Rough figures, taken from calculations and perturbed at random

crystal	symmetry	system	method	remark	result
InGaZnO4	P2/m	N on O's site next to Sn on Ga's site, an ordered alloy	approximate HSE06	-	Eb (N_O^{-1} + Sn_Ga^{+1} -> (N_O-Sn_Ga)^{0}, energy cost of separating the pair) 0.96 eV
zinc-blende CdTe	F-43m	Na on Cd's site next to P on Te's site	approximate HSE06	the host may rearrange around Na_Cd–P_Te(0); a lower state of Na_Cd–P_Te(0) may be missing; the host may rearrange around P_Te(+1)	Eb (Na_Cd^{-1} + P_Te^{+1} -> (Na_Cd-P_Te)^{0}, energy cost of separating the pair) 0.94 eV
hafnium(IV) oxide (HfO2)	Pca2_1	(V_O + C_O) complex	approximate HSE06	-	Eb (C_O^{-2} + V_O^{-2} -> (C_O-V_O)^{-4}, energy cost of separating the pair) 0.04 eV
low quartz (silicon(IV) oxide)	-	(S_O + Ga_Si) complex	approximate HSE06	-	(0/-1) thermodynamic transition level above the valence band edge 3.11 eV
monoclinic gallium sesquioxide	-	(V_Ga + N_O) complex	approximate HSE06	N_O–v_Ga(+1) can rearrange into a lower defect; N_O–v_Ga can rearrange into a lower defect	(+3/+1) thermodynamic transition level above the valence band edge 2.06 eV
Al2O3	R-3c	Ta migration by the interstitial mechanism, corundum, charge +2, unpaired electrons: 1	approximate r2SCAN	-	barrier to migration in the [0 0 1] direction 2.77 eV
ordered Hf0.5Zr0.5O2	Pc	(Y_Hf + Ga_Hf) complex, ordered mixed crystal	approximate HSE06	the host may rearrange around Ga_Hf–Y_Hf(+2); the host may rearrange around Ga_Hf(+1); the host may rearrange around Y_Hf(+1)	Eb (Ga_Hf^{+1} + Y_Hf^{+1} -> (Ga_Hf-Y_Hf)^{+2}, energy cost of separating the pair) 0.78 eV
zinc monoxide (ZnO)	-	(Cl_O + Ag_Zn) complex	approximate HSE06	-	Eb (Ag_Zn^{-1} + Cl_O^{+1} -> (Ag_Zn-Cl_O)^{0}, energy cost of separating the pair) 0.68 eV